At the ML-HSE06 level, monoclinic O₆PaScSr₂ in P2₁/c shows a predicted band gap of 5.43 eV.
At the ML-GW (G0W0@r2SCAN) level, Ba<sub>2</sub>ZnN<sub>3</sub>F<sub>17</sub> in C2/m shows a predicted band gap of 6.99 eV.
At the ML-HSE06 level, Rb<sub>2</sub>Na<sub>2</sub>BePb<sub>2</sub>F<sub>10</sub> in I222 shows a predicted band gap of 6.12 eV.
At the ML-HSE06 level, CuBe<sub>4</sub>CoO<sub>6</sub> in P2<sub>1</sub>/m shows a predicted band gap of 3.66 eV.
According to ML-HSE06, CuNi<sub>6</sub>S<sub>8</sub> in R-3 has a predicted band gap of 0.00 eV.
According to ML-HSE06, SrB<sub>2</sub>O<sub>3</sub>F<sub>2</sub> in P31m has a predicted band gap of 8.93 eV.
According to ML-HSE06, Sm<sub>2</sub>Co(SO<sub>4</sub>)<sub>2</sub>(MoO<sub>3</sub>)<sub>2</sub> in P-1 (remark: 4f levels left out) has a predicted band gap of 2.77 eV.
According to ML-HSE06, Sr2PtSb2 in C2/m has a predicted band gap of 0.00 eV.
According to ML-HSE06, Al3Ni2Rh in Fddd has a predicted band gap of 0.00 eV.
At the ML-HSE06 level, Y<sub>3</sub>Mg<sub>2</sub>Os in P4/mmm shows a predicted band gap of 0.00 eV.
At the ML-HSE06 level, K2AgPu3O12 in C2/m shows a predicted band gap of 2.04 eV.
At the ML-HSE06 level, Cs<sub>2</sub>Ba<sub>3</sub>Y<sub>7</sub>F<sub>29</sub> in P2 shows a predicted band gap of 8.84 eV.
According to ML-HSE06, Rb2KNaRe2O3(PO4)2 in R3 has a predicted band gap of 2.80 eV.
According to ML-HSE06, LiZrRhGe in F-43m has a predicted band gap of 1.94 eV.
According to ML-HSE06, K<sub>2</sub>Na<sub>2</sub>ThS<sub>4</sub> in Fmm2 has a predicted band gap of 3.56 eV.
According to ML-GW (G0W0@r2SCAN), Ba3Er2O5F2 in I4/mmm (remark: 4f levels left out) has a predicted band gap of 5.87 eV.
At the ML-HSE06 level, MgHfZr2N4 in Imma shows a predicted band gap of 0.00 eV.
At the ML-HSE06 level, CaBi<sub>2</sub>RhO<sub>6</sub> in P2<sub>1</sub>/c shows a predicted band gap of 0.74 eV.
At the ML-HSE06 level, Zr<sub>4</sub>VN<sub>4</sub> in I4/m shows a predicted band gap of 0.00 eV.
At the ML-HSE06 level, Rb<sub>2</sub>Pd(BrO<sub>3</sub>)<sub>6</sub> in R-3 shows a predicted band gap of 3.52 eV.
At the ML-HSE06 level, Pr<sub>2</sub>Ga<sub>2</sub>I in P6<sub>3</sub>/mmc (remark: 4f levels left out) shows a predicted band gap of 0.00 eV.
According to ML-HSE06, C<sub>10</sub>H<sub>14</sub>Cl<sub>4</sub>CaN<sub>4</sub> in C2/c has a predicted band gap of 4.91 eV.
According to ML-HSE06, La<sub>20</sub>W<sub>9</sub>Sb<sub>32</sub> in Cm has a predicted band gap of 0.00 eV.
According to ML-HSE06, Li<sub>2</sub>LaNpTe<sub>4</sub> in P2/m has a predicted band gap of 1.32 eV.
According to an ML model of an optimally tuned hybrid with spin-orbit coupling, PbP<sub>2</sub>O<sub>7</sub> in P6<sub>3</sub>/m has a predicted band gap of 5.47 eV.
According to ML-HSE06, TiBe2AlNO4 in P-1 has a predicted band gap of 3.47 eV.
According to ML-HSE06, SbTe<sub>2</sub>Se<sub>6</sub> in P-1 has a predicted band gap of 0.21 eV.
According to ML-HSE06, Ag<sub>7</sub>Se<sub>2</sub>S<sub>2</sub> in Cm has a predicted band gap of 0.00 eV.
According to ML-HSE06, K<sub>2</sub>TiF<sub>5</sub> in Pmmm has a predicted band gap of 3.29 eV.
At the ML-HSE06 level, Li<sub>2</sub>CaSiO<sub>4</sub> in Ama2 shows a predicted band gap of 6.85 eV.
According to an ML model of an optimally tuned hybrid with spin-orbit coupling, Cd<sub>3</sub>Zn<sub>2</sub>TeS<sub>4</sub> in Imm2 has a predicted band gap of 1.72 eV.
At the ML-HSE06 level, Ag<sub>4</sub>MnS<sub>4</sub> in I-42m shows a predicted band gap of 0.00 eV.